According to ML-r2SCAN+rVV10, defect chalcopyrite ZnIn2Te4(100)/rhombohedral RbHoSe2(0001) (remark: this method failed a lab check) has an ideal work of separation (W_sep) of 0.30 J/m².
At the ML-r2SCAN meta-GGA level, crystalline W3Sc on HfSiO4 (remark: a learned potential made the glass; this method failed a lab check) shows a WF_eff of 4.04 eV.
At the ML-r2SCAN with HSE06's shift level, glassy As66Te24Se10 (remark: a learned potential made the glass; this method failed a lab check) shows an estimated Tauc band gap of 0.78 eV.
According to ML-r2SCAN meta-GGA, a neutral H vacancy in C11H13NO4 [P-1] (H-rich) has a formation energy E_f of 1.89 eV.
According to ML-r2SCAN+rVV10, the VC(110)/AgMg(110) interface (remark: this method failed a lab check) has a separation work of 2.83 J/m².
According to ML-r2SCAN with HSE06 band edges, a film of Li on β-Ga2O3(001) (remark: this method failed a lab check) has an n-type SBH of -0.26 eV.
According to ML-r2SCAN meta-GGA, La9Cu3Te14As14 [P1] has an average LTC at room temperature excluding isotope scattering, from r2SCAN Boltzmann transport calculations of 0.97 W/(m·K).
At the ML-r2SCAN meta-GGA level, Cs3YF7 [Cm] shows a CBM effective mass of 14.0 m₀.
At the ML-r2SCAN+U level, SrNiCr4O8 [C2/m] shows a bulk modulus K of 159 GPa.
According to ML-r2SCAN meta-GGA, gold in titanium at 650 K has an intergranular segregation free energy of -0.34 eV.
According to ML-r2SCAN meta-GGA, TcCr5 [Cmmm] has a rigidity modulus of 119 GPa.
At the ML-r2SCAN on a learned potential's paths level, germanium vacancy diffusion in MoGe2 [I4/mmm] (path: the easiest) shows a migration energy of 0.51 eV.